Mo₂Ni₃Ir₃ (Pm) / ML-DFT-r2SCAN / magnetization M: 0.001 μB per atom
Sr4Y6Si3Sb2As7 (P-3m1) / ML-r2SCAN+rVV10 / T_lum (film thickness 10 nm): 43.3 %
MnTa₄O₁₂ (P1) / ML-r2SCAN+U shifted to the HSE06 gap / ideal solar cell efficiency η (thickness L = 0.5 μm, direct absorption): 1.4 %
US2Br2 (P-1) / ML-r2SCAN+rVV10 / largest atom-resolved magnetic moment: 1.97 μ_B
AcIrO3 (Pm-3m) / ML-r2SCAN+U and HSE06 / integrated intensity of the strongest infrared absorption band: 2493 km/mol
YBiO2Se (P21/m) / ML-DFT-r2SCAN / VB1–VB2 splitting: 0.358 eV
Ru₃S₅F₂ (P2₁) / ML-DFT-r2SCAN / predicted bandgap volume deformation potential α_V: 0.42 eV
La4FeAsO10 (C2/m), at 300 K / ML-r2SCAN+U / lattice component of thermal diffusivity: 1.34 mm²/s
AgBi₂IrO₈ (Cmmm) / ML-DFT-r2SCAN / density of states at the Fermi level: 0.170 per eV per atom
Sc₃HfZr₂ (Pmmn) / ML-DFT-r2SCAN / R(450 nm): 52.6 %
ScTi2Ni3Pd6 (R-3) / ML-DFT-r2SCAN / maximum plasma energy ħω_p: 3.07 eV
Ca₆Al₆CoSbO₁₉ (P1̄) / ML-DFT-r2SCAN / phonon contribution to the Helmholtz free energy (T = 600 K): -22 meV/atom
Cu₅Ta₄O₁₅ (P3̄c1) / ML-DFT-r2SCAN / phonon contribution to the Helmholtz free energy (T = 298 K): 35 meV/atom
Nd₂HgO₄ (C2/m) / ML-r2SCAN shifted to the HSE06 gap / direct contribution to the absorption coefficient at 589 nm: 0.0 per μm
CoMoRuRh (Pmmm) / ML-DFT-r2SCAN / R(550 nm): 71.0 %
Sc3ZrIn (C2/m) / ML-DFT-r2SCAN / ε_1 at 633 nm: -0.5